Predictions of a model fitted to DFT for materials that may not exist:

With ML-r2SCAN+rVV10, we obtain for FrCaTlCl₂F₂ in #4 a mh* of 3.3 m_0.
With ML-r2SCAN+rVV10 with HSE06 band edges, we obtain for a CoAl(110) coating on SrF₂(110) (fluorite type) a ΦBn of 3.42 eV.
With ML-r2SCAN with HSE06's shift, we obtain for amorphous Si82B13La5 oxynitride with 77% N (remark: a learned potential made the glass; this method failed a lab check) an estimated Tauc gap energy ET of 4.61 eV.
With ML-DFT-r2SCAN, we obtain for SrLiSeF (001) in #129 (from the bulk band edges) an ionization energy of 4.65 eV.
Calculations on V₂PdC in #166 with ML-DFT-r2SCAN yield an intraband plasma frequency of 4.68 eV.
With ML-DFT-r2SCAN, we obtain for Nb₁₄RuIr in #65 an intraband plasma frequency of 5.71 eV.
With an ML model of the study of a defect (r2SCAN+rVV10, against HSE06's band edges), we obtain for Te on I's site in Li2CuI3 in Cmc21 (remark: further charges may be stable) a ΔHf of the defect at EF = E_VBM + Eg/2 in its most favorable growth limit of 0.63 eV.
Calculations on In0.3125Ga0.6875P/In0.4375Ga0.5625P on In0.8125Al0.1875P(001) with ML-HSE06 with spin–orbit coupling (remark: this method failed a lab check) yield a CBM of In₀.₄₃₇₅Ga₀.₅₆₂₅P relative to In₀.₃₁₂₅Ga₀.₆₈₇₅P of -0.02 eV.
Calculations on a two-layer CrO₂F₂ slab with ML-r2SCAN+rVV10 (remark: this method failed a lab check) yield a separation energy per unit area of 0.248 J m-2.
With ML-DFT-HSE06, we obtain for the (111) surface of Y3PON4 in I4/mcm (from the bulk band edges) an ionization energy of 4.72 eV.
Calculations on amorphous Al54Ba46 oxide with ML-r2SCAN with HSE06's shift (remark: a learned potential made the glass; this method failed a lab check) yield an estimated Tauc gap energy ET of 4.95 eV.
Calculations on Ca₃SrSe₄ in #123 with ML-optB86b-vdW yield a ΔEf of -2.16 eV/atom.